- LaIr2Ge2 (space group P4/nmm): ML-r2SCAN meta-GGA intraband plasma frequency 3.77 eV
- Mg4Ta6Cr2Pd3Pt33 (space group R3m): ML-r2SCAN meta-GGA intraband plasma frequency 2.59 eV
- Hf2Zr3Cu2 (space group C2/m): ML-r2SCAN meta-GGA intraband plasma frequency 2.70 eV
- Zr2FePt2 (space group C2/m): ML-r2SCAN meta-GGA intraband plasma frequency 2.75 eV
- Hf3NiMo2Ga2Ti (space group Amm2): ML-r2SCAN meta-GGA intraband plasma frequency 2.66 eV
- YPt2Zn2 (space group C2/m): ML-r2SCAN meta-GGA intraband plasma frequency 4.95 eV
- LaAuMg2In (space group Imm2): ML-r2SCAN meta-GGA intraband plasma frequency 4.72 eV
- SrCaFeIn (space group F-43m): ML-r2SCAN meta-GGA intraband plasma frequency 3.27 eV
- Ba2Ca2Fe5AuSe (space group I-4): ML-r2SCAN meta-GGA intraband plasma frequency 1.57 eV
- Ba3Li2SiSn4Ge2 (space group Pmmm): ML-r2SCAN meta-GGA intraband plasma frequency 3.57 eV
- Ca2Bi5Ga (space group I4/mmm): ML-r2SCAN meta-GGA intraband plasma frequency 6.23 eV
- HoZr2Ga3NiIr (space group P2_1/m): ML-r2SCAN meta-GGA intraband plasma frequency 2.79 eV
- Mo2MnGaN (space group P4/mmm): ML-r2SCAN meta-GGA intraband plasma frequency 4.14 eV
- MnFe2Rh3 (space group P4/mmm): ML-r2SCAN meta-GGA intraband plasma frequency 4.54 eV
- Pt2Ag3 (space group P-3m1): an ML model of the bands' velocities (r2SCAN, with PBEsol's spin-orbit correction) r2SCAN plasma frequency 6.47 eV
- Sc5Co2Sn (space group I4/mcm): ML-r2SCAN meta-GGA intraband plasma frequency 1.80 eV